Surrogate-model predictions

## HfO2 (Pca21), C_O-Fe_i pair
surrogate HSE06 results
remark: shallow levels aren't counted
transition level above valence band (+4/+2): 2.52 eV

## theta-Al2O3 (C2/m), Be on Al's site next to interstitial O
estimated HSE06 results
remark: shallow levels aren't counted
transition level above valence band (0/-1): 1.87 eV